Estimates for ideal, clean interfaces

P-3m1 Ag2F(01-11) on Pm-3m ScF3(110)
functional: estimated r2SCAN+rVV10
remark: this method failed a lab check: work of separation
work of separation: 0.54 J/m²

film of LaB6(111) on LaInO3(110)
functional: estimated r2SCAN+rVV10
remark: this method failed a lab check: work of separation
work of separation: 1.78 J/m²

film of CoGa(110) on BaBiO3(111)
functional: estimated r2SCAN+rVV10
remark: this method failed a lab check: work of separation
work of separation: 1.95 J/m²

film of NbSb2(10-1) on MgTe(10-10)
functional: estimated r2SCAN+rVV10
remark: this method failed a lab check: work of separation
work of separation: 0.52 J/m²

Fm-3m ThN(100) on Fm-3m RbCl(100)
functional: estimated r2SCAN+rVV10
remark: this method failed a lab check: work of separation
work of separation: 0.34 J/m²

film of AgScO2(01-12) on MgI2(01-11)
functional: estimated r2SCAN+rVV10
work of separation: 0.5 J/m²

I4/mcm CuAl2(101) on Pnma LaScO3(001)
functional: estimated r2SCAN+rVV10
remark: this method failed a lab check: work of separation
work of separation: 1.57 J/m²

film of CrB(010) on Hf2Si(001)
functional: estimated r2SCAN+rVV10
work of separation: 5.59 J/m²

film of PdCu3(100) on HfH2(112)
functional: estimated r2SCAN+rVV10
work of separation: 2.89 J/m²

film of Rb2Te(111) on AlGaN2(010) [wurtzite (10-10)]
functional: estimated r2SCAN+rVV10
work of separation: 0.79 J/m²

film of HfSi(110) on RbErO2(10-14)
functional: estimated r2SCAN+rVV10
remark: this method failed a lab check: work of separation
work of separation: 1.19 J/m²

Pm-3m ThRh3(111) on Fm-3m Al(111)
functional: estimated r2SCAN+rVV10
work of separation: 4 J/m²

film of TiGe2(111) on wurtzite CuI(11-20)
functional: estimated r2SCAN+rVV10
remark: this method failed a lab check: work of separation
work of separation: 0.54 J/m²

Immm Sr2PdO3(001) on P4/n SrBr2(100)
functional: estimated r2SCAN+rVV10
work of separation: 0.59 J/m²

film of TiAl3(112) on hexagonal GaN(11-20)
functional: estimated r2SCAN+rVV10
remark: this method failed a lab check: work of separation
work of separation: 2.65 J/m²

I4/mmm SnF4(001) on R-3m CuInO2(11-20)
functional: estimated r2SCAN+rVV10
work of separation: 0.47 J/m²

film of Ca2Sn(001) on 4H SiC(11-20)
functional: estimated r2SCAN+rVV10
work of separation: 1.62 J/m²

I4/mcm TiSb2(112) on Cmc21 Al4CO4(010)
functional: estimated r2SCAN+rVV10
remark: this method failed a lab check: work of separation
work of separation: 1.11 J/m²

film of Cr3C2(100) on NiSb2(110)
functional: estimated r2SCAN+rVV10
work of separation: 3.22 J/m²

film of VB2(10-12) on Ni3C(10-14)
functional: estimated r2SCAN+rVV10
work of separation: 4.63 J/m²

film of TiW(110) [bcc (110)] on Sr2Nb2O7(010)
functional: estimated r2SCAN+rVV10
remark: this method failed a lab check: work of separation
work of separation: 2.29 J/m²

Pca21 HfO2(100) on P4/nmm BaHCl(001)
functional: estimated r2SCAN+rVV10
work of separation: 0.49 J/m²

film of NiAs(10-10) on MoN(11-20)
functional: estimated r2SCAN+rVV10
work of separation: 2.03 J/m²

Pa-3 MgSe2(100) on Pm-3m RbCaF3(100)
functional: estimated r2SCAN+rVV10
work of separation: 0.57 J/m²